Estimated by a model fitted to DFT

With estimated HSE06 hybrid DFT, we obtain for C on N's site next to Ti on Si's site in Si2N2O (Cmc21) (remark: shallow levels aren't counted) an E(0/-) - E$_{VBM}$ of 2.36 eV.
Calculations on the ($\mathrm{Li_{i}}$–$\mathrm{Na_{i}}$) defect complex in 4H-silicon carbide with ML-predicted HSE06 hybrid DFT (remark: shallow levels aren't counted) yield an E(2+/0) - E$_{VBM}$ of 2.48 eV.
Calculations on the ($\mathrm{F_{O}}$–$\mathrm{Sb_{La}}$) defect complex in A-type lanthanum oxide with estimated HSE06 hybrid DFT (remark: shallow levels aren't counted) yield an E(+/-) - E$_{VBM}$ of 4.02 eV.
With ML-estimated HSE06 hybrid DFT, we obtain for the ($\mathrm{Ta_{Zr}}$–$\mathrm{Cu_{i}}$) defect complex in monoclinic zirconia (remark: shallow levels aren't counted) an E(2+/+) - E$_{VBM}$ of 4.26 eV.
With estimated HSE06 hybrid DFT, we obtain for the ($\mathrm{Ti_{Zr}}$–$\mathrm{Zn_{Hf}}$) defect complex in ordered Hf$_{0.5}$Zr$_{0.5}$O$_2$ (Pc, no. 7) (atomically ordered alloy) (remark: shallow levels aren't counted) an E(0/-) - E$_{VBM}$ of 1.11 eV.
Calculations on the ($\mathrm{Nb_{B}}$–$\mathrm{S_{N}}$) defect complex in boron nitride (F$\bar{4}$3m, no. 216) with ML-estimated HSE06 hybrid DFT (remark: shallow levels aren't counted) yield an E(0/-) - E$_{VBM}$ of 4.76 eV.
With estimated HSE06 hybrid DFT, we obtain for the ($\mathrm{O_{N}}$–$\mathrm{Ga_{i}}$) defect complex in α-gallium nitride (remark: shallow levels aren't counted) an E(4+/2+) - E$_{VBM}$ of 1.2 eV.
With surrogate HSE06 hybrid DFT, we obtain for Al on Si's site next to Zn on Si's site in beta-Si3N4 (P63/m) (remark: shallow levels aren't counted) an E(-/2-) - E$_{VBM}$ of 1.32 eV.
With ML-predicted HSE06 hybrid DFT, we obtain for Mg on Al's site next to Zr on Al's site in theta-Al2O3 (C2/m) (remark: shallow levels aren't counted) an E(+/0) - E$_{VBM}$ of 0.17 eV.
Calculations on the ($\mathrm{Na_{Ge}}$–$\mathrm{Ti_{Ge}}$) defect complex in hexagonal germanium dioxide with estimated HSE06 hybrid DFT (remark: shallow levels aren't counted) yield an E(-/2-) - E$_{VBM}$ of 3.07 eV.
Calculations on the ($\mathrm{Cl_{i}}$–$\mathrm{Cr_{i}}$) defect complex in diamond cubic silicon (Fd$\bar{3}$m, no. 227) with ML-HSE06 hybrid DFT (remark: shallow levels aren't counted) yield an E(2+/+) - E$_{VBM}$ of 0.28 eV.
With ML-HSE06 hybrid DFT, we obtain for the ($\mathrm{P_{Zn}}$–$\mathrm{Re_{Zn}}$) defect complex in zinc-blende ZnTe (remark: shallow levels aren't counted) an E(0/-) - E$_{VBM}$ of 1.47 eV.
With estimated HSE06 hybrid DFT, we obtain for an interstitial H atom neighboring Mn at a substitutional site in cubic diamond (C) (remark: shallow levels aren't counted) an E(2+/+) - E$_{VBM}$ of 0.87 eV.
With ML-HSE06 hybrid DFT, we obtain for the ($\mathrm{Na_{i}}$–$\mathrm{O_{i}}$) defect complex in quartz (silica) (P3$_2$21, no. 154) (remark: shallow levels aren't counted) an E(+/0) - E$_{VBM}$ of 2.76 eV.
Calculations on the ($\mathrm{Mo_{Ga}}$–$\mathrm{Si_{Ga}}$) defect complex in monoclinic gallium oxide with estimated HSE06 hybrid DFT (remark: shallow levels aren't counted) yield an E(3+/2+) - E$_{VBM}$ of 1.78 eV.
Calculations on Bi on Si's site next to interstitial Ni in zinc-blende SiGe (F-43m) (an ordered alloy) with estimated HSE06 hybrid DFT (remark: shallow levels aren't counted) yield an E(+/-) - E$_{VBM}$ of 0.96 eV.
Calculations on the ($\mathrm{C_{O}}$–$\mathrm{Nb_{Ti}}$) defect complex in rutile titanium dioxide (P4$_2$/mnm, no. 136) with ML-predicted HSE06 hybrid DFT (remark: shallow levels aren't counted) yield an E(5+/-) - E$_{VBM}$ of 2.53 eV.
Calculations on the ($\mathrm{Mo_{In}}$–$\mathrm{V_{O}}$) defect complex in bixbyite indium oxide (Ia$\bar{3}$, no. 206) with surrogate HSE06 hybrid DFT (remark: shallow levels aren't counted) yield an E(3+/2+) - E$_{VBM}$ of 2.01 eV.
Calculations on the ($\mathrm{Na_{B}}$–$\mathrm{Sc_{B}}$) defect complex in c-boron arsenide with ML-estimated HSE06 hybrid DFT (remark: shallow levels aren't counted) yield an E(+/0) - E$_{VBM}$ of 0.05 eV.
Calculations on the ($\mathrm{N_{O}}$–$\mathrm{N_{O}}$) defect complex in monoclinic hafnium oxide with ML-predicted HSE06 hybrid DFT (remark: shallow levels aren't counted) yield an E(6+/4+) - E$_{VBM}$ of 0.49 eV.
Calculations on the ($\mathrm{Cu_{Mo}}$–$\mathrm{Ti_{Mo}}$) defect complex in 2H-molybdenum disulfide (P6$_3$/mmc, no. 194) with ML-estimated HSE06 hybrid DFT (remark: shallow levels aren't counted) yield an E(2-/3-) - E$_{VBM}$ of 1.18 eV.
Calculations on the ($\mathrm{Be_{Hf}}$–$\mathrm{La_{Hf}}$) defect complex in hafnium silicate (I4$_1$/amd, no. 141) with ML-HSE06 hybrid DFT (remark: shallow levels aren't counted) yield an E(+/0) - E$_{VBM}$ of 0.44 eV.
Calculations on the ($\mathrm{N_{Sb}}$–$\mathrm{Na_{Ga}}$) defect complex in gallium antimonide-I with ML-HSE06 hybrid DFT (remark: shallow levels aren't counted) yield an E(-/2-) - E$_{VBM}$ of 0.11 eV.
With estimated HSE06 hybrid DFT, we obtain for the ($\mathrm{Sc_{Ce}}$–$\mathrm{Cu_{i}}$) defect complex in ceria (CeO$_2$) (remark: shallow levels aren't counted) an E(2+/+) - E$_{VBM}$ of 0.77 eV.
Calculations on the ($\mathrm{W_{Y}}$–$\mathrm{Li_{i}}$) defect complex in cubic yttrium oxide (Ia$\bar{3}$, no. 206) with ML-HSE06 hybrid DFT (remark: shallow levels aren't counted) yield an E(2+/+) - E$_{VBM}$ of 4.16 eV.
With ML-predicted HSE06 hybrid DFT, we obtain for the ($\mathrm{Li_{Zn}}$–$\mathrm{Fe_{i}}$) defect complex in zincite (zinc oxide) (remark: shallow levels aren't counted) an E(2+/+) - E$_{VBM}$ of 0.97 eV.
Calculations on the ($\mathrm{C_{Al}}$–$\mathrm{C_{Al}}$) defect complex in rhombohedral perovskite lanthanum aluminate with ML-predicted HSE06 hybrid DFT (remark: shallow levels aren't counted) yield an E(4+/3+) - E$_{VBM}$ of 0.29 eV.